Y5Al2P2 (space group Pm) by ML-r2SCAN+rVV10 → N(E_F) with SOC 0.500 per eV per atom